Rough figures, taken from calculations and perturbed at random

At the approximate HSE06 level, a defect pair of a substitutional N impurity at the O site and a substitutional La impurity at the Zr site (N$_{\mathrm{O}}$–La$_{\mathrm{Zr}}$) in ZrHfO$_{4}$ [Pc] (compositionally ordered alloy) shows a pairing energy (La$_{\mathrm{Zr}}^{-1}$ + N$_{\mathrm{O}}^{-1}$ -> (La$_{\mathrm{Zr}}$–N$_{\mathrm{O}}$)$^{-2}$, positive means attraction) of -0.52 eV.
At the approximate HSE06 level, a defect pair of a substitutional Mg impurity at the In site and a substitutional Be impurity at the In site (Mg$_{\mathrm{In}}$–Be$_{\mathrm{In}}$) in InP shows a pairing energy (neutral defects, positive means attraction) of -0.09 eV.
At the approximate HSE06 level, a defect pair of H at an interstitial site and a substitutional Ta impurity at the Zr site (H$_{\mathrm{i}}$–Ta$_{\mathrm{Zr}}$) in monoclinic ZrO$_{2}$ shows a pairing energy (Fermi energy at mid-gap, positive means attraction) of -0.17 eV.
According to approximate HSE06, N on O's site next to N on O's site in hexagonal La2O3 [P-3m1] (remark: N_O–N_O(+4) may not be converged; the host may rearrange around N_O(+2); a level of N_O–N_O may be missing) has a pairing energy (N$_{\mathrm{O}}^{+2}$ + N$_{\mathrm{O}}^{+2}$ -> (N$_{\mathrm{O}}$–N$_{\mathrm{O}}$)$^{+4}$, positive means attraction) of 3.85 eV.
At the approximate HSE06 level, a defect pair of a substitutional Ge impurity at the Ga site and a substitutional C impurity at the Ga site (Ge$_{\mathrm{Ga}}$–C$_{\mathrm{Ga}}$) in GaN shows a pairing energy (neutral defects, positive means attraction) of 0.29 eV.
At the approximate HSE06 level, a defect pair of a substitutional Mg impurity at the In site and a substitutional F impurity at the O site (Mg$_{\mathrm{In}}$–F$_{\mathrm{O}}$) in bixbyite In$_{2}$O$_{3}$ shows a pairing energy (F$_{\mathrm{O}}^{+1}$ + Mg$_{\mathrm{In}}^{-1}$ -> (F$_{\mathrm{O}}$–Mg$_{\mathrm{In}}$)$^{0}$, positive means attraction) of 0.86 eV.
At the approximate HSE06 level, a defect pair of a substitutional Ge impurity at the Si site and a substitutional B impurity at the C site (Ge$_{\mathrm{Si}}$–B$_{\mathrm{C}}$) in 4H-SiC shows a pairing energy (B$_{\mathrm{C}}^{+1}$ + Ge$_{\mathrm{Si}}^{0}$ -> (B$_{\mathrm{C}}$–Ge$_{\mathrm{Si}}$)$^{+1}$, positive means attraction) of -0.06 eV.
According to approximate HSE06, a defect pair of a substitutional N dopant and a substitutional Al dopant (N$_{\mathrm{C}}$–Al$_{\mathrm{C}}$) in diamond (C) has a pairing energy (Al$_{\mathrm{C}}^{-1}$ + N$_{\mathrm{C}}^{+1}$ -> (Al$_{\mathrm{C}}$–N$_{\mathrm{C}}$)$^{0}$, positive means attraction) of 2.89 eV.
At the approximate HSE06 level, N on O's site next to N on O's site in alpha-Al2O3 [R-3c] shows a pairing energy (N$_{\mathrm{O}}^{+1}$ + N$_{\mathrm{O}}^{+1}$ -> (N$_{\mathrm{O}}$–N$_{\mathrm{O}}$)$^{+2}$, positive means attraction) of 2.75 eV.
According to approximate HSE06, a defect pair of a substitutional Ge impurity at the Si site and a substitutional B impurity at the Si site (Ge$_{\mathrm{Si}}$–B$_{\mathrm{Si}}$) in β-Si$_{3}$N$_{4}$ has a pairing energy (B$_{\mathrm{Si}}^{0}$ + Ge$_{\mathrm{Si}}^{0}$ -> (B$_{\mathrm{Si}}$–Ge$_{\mathrm{Si}}$)$^{0}$, positive means attraction) of 0.09 eV.
At the approximate HSE06 level, Bi on Ge's site next to interstitial F in diamond-cubic Ge [Fd-3m] shows a pairing energy (neutral defects, positive means attraction) of 1.37 eV.
According to approximate HSE06, a defect pair of a substitutional O impurity at the N site and a substitutional Mg impurity at the Al site (O$_{\mathrm{N}}$–Mg$_{\mathrm{Al}}$) in AlN has a pairing energy (Fermi energy at the valence band edge, positive means attraction) of 0.69 eV.
According to approximate HSE06, a defect pair of a vacant O site and a substitutional Al impurity at the Si site (Va$_{\mathrm{O}}$–Al$_{\mathrm{Si}}$) in α-quartz SiO$_{2}$ has a pairing energy (Al$_{\mathrm{Si}}^{-1}$ + Va$_{\mathrm{O}}^{0}$ -> (Al$_{\mathrm{Si}}$–Va$_{\mathrm{O}}$)$^{-1}$, positive means attraction) of 0.7 eV.
At the approximate HSE06 level, a defect pair of H at an interstitial site and a substitutional N impurity at the O site (H$_{\mathrm{i}}$–N$_{\mathrm{O}}$) in monoclinic HfO$_{2}$ [P2$_{1}$/c] shows a pairing energy (N$_{\mathrm{O}}^{+1}$ + H$_{\mathrm{i}}^{+1}$ -> (N$_{\mathrm{O}}$–H$_{\mathrm{i}}$)$^{+2}$, positive means attraction) of 1.19 eV.
According to approximate HSE06, Si on Hf's site next to Y on Hf's site in HfSiO4 [I41/amd] (remark: the host may rearrange around Si_Hf–Y_Hf(+1); the host may rearrange around Si_Hf(+2)) has a pairing energy (Si$_{\mathrm{Hf}}^{+2}$ + Y$_{\mathrm{Hf}}^{-1}$ -> (Si$_{\mathrm{Hf}}$–Y$_{\mathrm{Hf}}$)$^{+1}$, positive means attraction) of 0.93 eV.
At the approximate HSE06 level, Re on Mo's site next to interstitial H in 2H-MoS2 [P63/mmc] (remark: the donor level of Re_Mo is probably too deep) shows a pairing energy (neutral defects, positive means attraction) of 1.24 eV.